Estimated by a model fitted to DFT

With ML-r²SCAN+rVV10, we obtain for Fm-3m Rh(111) on I4/mmm Pt2Si(100) a work of separation per unit area of 4 J m⁻². Calculations on P63/mmc Co(0001)/Fm-3m ZrB12(100) with ML-r²SCAN+rVV10 yield a work of separation per unit area of 4.4 J m⁻². Calculations on a Zr(0001) coating on TiSi2(010) (C49 type) with ML-r²SCAN+rVV10 (remark: this method has passed no lab check, and failed one on pairs that react) yield an interface separation energy of 3.8 J m⁻². With ML-r²SCAN+rVV10, we obtain for I4/mmm MoSi2(001)/I41md NbP(101) a work of separation per unit area of 3.1 J m⁻². With ML-r²SCAN+rVV10, we obtain for P63/mmc Ti2InN(10-10)/Cmcm ZrSi2(001) a work of separation per unit area of 1.7 J m⁻². Calculations on a Pd(001) coating on TiSi2(010) (C49 type) with ML-r²SCAN+rVV10 (remark: this method has passed no lab check, and failed one on pairs that react) yield an interface separation energy of 4.5 J m⁻². Calculations on Fm-3m Pt(110)/P63/mmc Hf(10-11) with ML-r²SCAN+rVV10 yield a work of separation per unit area of 6.4 J m⁻². With ML-r²SCAN+rVV10, we obtain for P4/mmm CoPt(101) on Pm-3m ScRh3(111) a work of separation per unit area of 4.4 J m⁻².